Surrogate-model predictions for materials that may not exist.

ML-r2SCAN+rVV10 run on amorphous Zr68Si17Hf15 oxide (remark: a learned potential made the glass) finished: Young's modulus = 127 GPa
ML-r2SCAN with HSE06 band edges run on BeZnSi2P4 (I-4), C on P's site (remark: further charges may be stable) finished: transition level above valence band (0/-1) = 0.06 eV
ML-r2SCAN, quasi-harmonic to first order run on In1 Ir4 Mg4 Ni3 (Pnma, #62) finished: mean linear thermal expansion at 300 K by r2SCAN = 10.5 10⁻⁶/K
ML-r2SCAN run on La7P3Rh6 (P6/mmm) finished: phonon-limited resistivity at 300 K = 131 μΩ cm
ML-r2SCAN run on F3 Hg3 N1 (P-1, #2) (remark: without LO-TO splitting) finished: top optical phonon = 756 cm-1
ML-optB86b-vdW run on Bi4 Ca1 Te7 (P-3m1, #164) finished: estimated band gap = 0.47 eV
ML-r2SCAN run on F2 Mg1 (Cmcm, #63) finished: hole mass = 4.6 m_e
ML-r2SCAN run on Mo–W–Nb–B glass (30 at.% Mo, 29 at.% W, 6 at.% Nb and 35 at.% B) (remark: a learned potential made the glass; the modulus is about 15% above a fully relaxed glass's) finished: Young's modulus = 270 GPa
ML-r2SCAN run on Cd1 Na1 Se4 Sn1 Tl1 (P2_1/c, #14) finished: estimated band gap = 1.77 eV
ML-r2SCAN run on C1 Ir4 Zr1 (P6/mmm, #191) finished: plasma frequency = 4.63 eV
ML-r2SCAN run on Al3 Ca3 Ge2 O14 Sb1 (P1, #1) finished: bulk modulus = 104 GPa
ML-r2SCAN run on Al9 La4 Sr2 (Pnn2, #34) finished: estimated band gap = 0.00 eV
ML-r2SCAN+rVV10 run on amorphous Zr50La35Nb15 oxide (remark: a learned potential made the glass) finished: density = 5.68 g/cm³
ML-r2SCAN run on Pd1 Rb2(110) surface (Fm-3m, #225) finished: ionization energy = 2.67 eV
ML-r2SCAN run on Ca1 Na1 O6 Ta2 (R32, #155) (remark: without LO-TO splitting) finished: top optical phonon = 789 cm-1
ML-r2SCAN with HSE06's shift run on SiZnBGeOx glass (Si:Zn:B:Ge = 54:29:10:7) (remark: a learned potential made the glass; this method failed a lab check) finished: estimated Tauc gap = 4.80 eV
ML-r2SCAN run on Ca7 Ga2 Sc3 W21 (Cmcm, #63) finished: bulk modulus = 103 GPa
ML-r2SCAN with HSE06 band edges run on O3 Si1 Zn1 (C2/c, #15), Zn-site Cr (CrZn) (remark: further charges may be stable) finished: transition level above valence band (+1/0) = 3.36 eV
ML-r2SCAN run on Mn1 Sb3 Sr1(010) surface (Pbcm, #57) finished: surface energy = 0.53 J/m2
ML-r2SCAN+rVV10 run on Na1 O3 Sb1 (R-3, #148) finished: bulk modulus = 88 GPa
ML-r2SCAN+U+rVV10 run on As2 Mg1 O6(110) surface (Cmm2, #35) finished: ionization energy = 8.25 eV
an ML model of the study of adsorption in HSE06 (starting from r2SCAN's structures) run on Ge1 Ti1(210) surface (Pnma, #62) finished: adsorption energy of H by HSE06 = -0.07 eV
ML-HSE06 run on Cs2 Mo1 Na4 P16 Ta1 (P2_1/c, #14) finished: estimated band gap = 1.34 eV
ML-r2SCAN+rVV10 run on Ga4 O11 Sc4(011) surface (P1, #1) finished: ionization energy = 5.34 eV